ML estimates for possibly hypothetical materials (not first-principles results):

| Compound | Method | Remark | Young's modulus [GPa] |
|---|---|---|---|
| amorphous La67Si18Hf9Al6 oxide | ML-r²SCAN+rVV10 | a learned potential made the glass | 85 |
| Zn–Ge–Se–S glass (14 at.% Zn, 13 at.% Ge, 8 at.% Se and 65 at.% S) | ML-r²SCAN+rVV10 | a learned potential made the glass | 18.1 |
| Ni–Si–N glass (6 at.% Ni, 35 at.% Si and 59 at.% N) | ML-r2SCAN meta-GGA | a learned potential made the glass; the modulus is about 15% above a fully relaxed glass's | 234 |
| SiC glass (atomic ratio Si:C = 72:28, 2.382 g/cm3) | ML-r²SCAN+rVV10 | a learned potential made the glass | 147 |